Read every value below as a machine-learned estimate of what the stated method would give, not as a calculation or measurement. Some random noise has been added.

With ML-r2SCAN, the interfacial dopant segregation energy for the N-on-Si substitution sitting between the CrGe film and the Si(111) surface (remark: an idealized interface) is -2.6 eV.
The entry for Al at an interstitial site at the interface of Li on Si(111) (remark: an idealized interface) records the ML-r2SCAN best-site segregation energy as about -2.1 eV.
As for In substituting for Si at the boundary between Si(001) and a film of PdGa (relaxed from COD 8103055) (remark: an idealized interface), the segregation energy per dopant atom with ML-r2SCAN comes out at about -1.7 eV.
With the ML-r2SCAN functional, the bulk-to-interface segregation energy for S at an interstitial site at the buried interface of K (bcc)-covered Si(001) (remark: an idealized interface) works out to about -5.0 eV.
Note that the ML-r2SCAN segregation energy per dopant atom for the amorphous La0.8Si0.2O1.6/Si(001) interface with H at an interstitial site (remark: an idealized interface; a learned potential made the glass) is -1.2 eV.
Result for S at a site normally held by Ge in the interfacial region of C49-TiSi2 (C49)/Ge(110) (remark: an idealized interface), ML-r2SCAN level, segregation energy (dopant energy at the best interface site minus that inside the semiconductor): -3.00 eV.
The predicted segregation energy for one Mn atom in an interstitial position at the interface of Ge(001) with an overlayer of ScGe (remark: an idealized interface), using ML-r2SCAN, is -2.8 eV.
Note that the ML-r2SCAN interfacial segregation energy (energy at the preferred interface site, taking the semiconductor interior as zero) for an interface between Pt2Sn3 and Si(001) containing a single Cr interstitial (remark: an idealized interface) is about -1.00 eV.
Here the segregation energy (minimum dopant energy over interface sites minus its energy within the semiconductor) for one Na atom in an interstitial position where YGe meets Ge(001) (remark: an idealized interface) is given by ML-r2SCAN as -1.7 eV.
Within the ML-r2SCAN approximation, the best-site segregation energy (interface minus semiconductor interior) for Y5Ge3 on Si(111) with the Pd_i defect at the interface (remark: an idealized interface) takes the value -2.4 eV.
If you need the interface segregation energy (lowest-energy interface site minus semiconductor bulk site) for a single W interstitial at the interface of Si(111) with an overlayer of Yb (remark: an idealized interface), ML-r2SCAN gives about -0.8 eV.
The ML-r2SCAN functional places the segregation energy (final minus initial energy as the dopant leaves the semiconductor interior for the best interface site) for the PtSi/SiGe(110) heterointerface hosting the Ag_i defect (remark: an idealized interface) at -2.4 eV.
For the amorphous Zr0.6Tm0.4O1.54N0.17/Si(001) heterointerface hosting one As atom in place of a host Si atom (remark: an idealized interface; a learned potential made the glass), the interfacial segregation energy expected from ML-r2SCAN is -1.26 eV.
In the case of the Na interstitial at the interface that Si(111) forms with Al (remark: an idealized interface), the dopant segregation energy (positive if the dopant prefers the semiconductor interior to every interface site) from ML-r2SCAN is -2.2 eV.
